Cd4TeSe3 (space group Pmm2) by ML-HSE06 → predicted least direct gap 1.25 eV